Estimates for ideal, clean interfaces

## RuGe(100) covered by Ti$_{5}$Si$_{4}$(101)
ML-estimated r2SCAN+rVV10 results
remark: this method failed a lab check: work of separation
work of separation: 3.6 J/m²

## RbLuSe$_{2}$(0001) covered by TiAl$_{3}$(101)
ML-estimated r2SCAN+rVV10 results
remark: this method failed a lab check: work of separation
work of separation: 0.4 J/m²

## Pnnm InS(010) on P63mc CdBr2(0001)
ML-estimated r2SCAN+rVV10 results
work of separation: 0.2 J/m²

## BaPd(010) covered by TaSb$_{2}$(20$\bar{1}$)
ML-estimated r2SCAN+rVV10 results
work of separation: 1.3 J/m²

## BaCu$_{2}$Se$_{2}$(100) covered by wurtzite CuI(10$\bar{1}$0)
ML-estimated r2SCAN+rVV10 results
work of separation: 0.6 J/m²

## Sr$_{2}$ZnN$_{2}$(110) covered by ZrPtGe(001)
ML-estimated r2SCAN+rVV10 results
remark: this method failed a lab check: work of separation
work of separation: 1.7 J/m²

## Pm-3m YPd3(110) on Pm-3m FeNi3(110)
ML-estimated r2SCAN+rVV10 results
work of separation: 3.4 J/m²

## Fm-3m RbI(110) on Fm-3m Cs2SnCl6(110)
ML-estimated r2SCAN+rVV10 results
work of separation: 0.3 J/m²

## Ru(10$\bar{1}$1) covered by Ti$_{2}$O$_{3}$(11$\bar{2}$0)
ML-estimated r2SCAN+rVV10 results
work of separation: 3 J/m²

## Pnma Pd3B(001) on Im-3m Li(110)
ML-estimated r2SCAN+rVV10 results
work of separation: 2.4 J/m²

## Al(111) on TiB(210) (FeB structure)
ML-estimated r2SCAN+rVV10 results
remark: this method has passed no lab check, and failed one on pairs that react
work of separation: 3.4 J/m²

## MgO(100) covered by Li$_{2}$Se(111)
ML-estimated r2SCAN+rVV10 results
work of separation: 0.5 J/m²

## HfW$_{2}$(100) covered by Ru(0001)
ML-estimated r2SCAN+rVV10 results
work of separation: 5.4 J/m²

## Cu$_{3}$Au(111) in contact with HfN(001)
ML-estimated r2SCAN+rVV10 results
remark: this method has passed no lab check, and failed one on pairs that react
work of separation: 2.7 J/m²

## Zn(0001) covered by HoTl(111)
ML-estimated r2SCAN+rVV10 results
work of separation: 1.8 J/m²

## FeSi(110) covered by TiB$_{2}$(10$\bar{1}$1)
ML-estimated r2SCAN+rVV10 results
remark: this method failed a lab check: work of separation
work of separation: 3.3 J/m²

## LaCuO$_{3}$(01$\bar{1}$2) covered by W$_{2}$B(101)
ML-estimated r2SCAN+rVV10 results
work of separation: 5.6 J/m²

## Mg$_{2}$Si(110) covered by CuInS$_{2}$(110)
ML-estimated r2SCAN+rVV10 results
work of separation: 1.1 J/m²

## TiSi$_{2}$(001) (Cmcm) covered by Zr$_{2}$Si(101)
ML-estimated r2SCAN+rVV10 results
work of separation: 3 J/m²

## I4/mcm Zr2Si(101) on I4/mmm SrGa4(103)
ML-estimated r2SCAN+rVV10 results
work of separation: 2.3 J/m²

## Pd$_{3}$S(001) covered by Al(111)
ML-estimated r2SCAN+rVV10 results
work of separation: 3.1 J/m²

## Hf(10$\bar{1}$1) covered by AuSn(10$\bar{1}$0)
ML-estimated r2SCAN+rVV10 results
work of separation: 3.2 J/m²

## I4/mmm Y2BiO2(103) on I4/mcm Ta2Si(101)
ML-estimated r2SCAN+rVV10 results
work of separation: 2 J/m²

## SnO$_{2}$(100) covered by ScB$_{2}$(11$\bar{2}$0)
ML-estimated r2SCAN+rVV10 results
remark: this method failed a lab check: work of separation
work of separation: 3.4 J/m²

## NiAl(110) covered by Ni(100)
ML-estimated r2SCAN+rVV10 results
work of separation: 4.7 J/m²

## Pm-3n Nb3Au(110) on Fdd2 Au2O3(010)
ML-estimated r2SCAN+rVV10 results
remark: this method failed a lab check: work of separation
work of separation: 6.3 J/m²

## Ni$_{2}$B(101) covered by TiTe$_{2}$(0001)
ML-estimated r2SCAN+rVV10 results
work of separation: 1.5 J/m²

## Fd-3m LaRh2(110) on P6/mmm MgB2(10-11)
ML-estimated r2SCAN+rVV10 results
work of separation: 3.1 J/m²

## Pt(001) in contact with ReB$_{2}$(10$\bar{1}$0)
ML-estimated r2SCAN+rVV10 results
remark: this method has passed no lab check, and failed one on pairs that react
work of separation: 5.3 J/m²

## TiAl(101) in contact with rock salt-structured TaN(110)
ML-estimated r2SCAN+rVV10 results
remark: this method has passed no lab check, and failed one on pairs that react
work of separation: 3.8 J/m²

## HfSiS(001) covered by Tm(10$\bar{1}$1)
ML-estimated r2SCAN+rVV10 results
work of separation: 2.1 J/m²

## NdNbO$_{4}$(22$\bar{1}$) covered by Ti$_{2}$GaN(0001)
ML-estimated r2SCAN+rVV10 results
remark: this method failed a lab check: work of separation
work of separation: 2.6 J/m²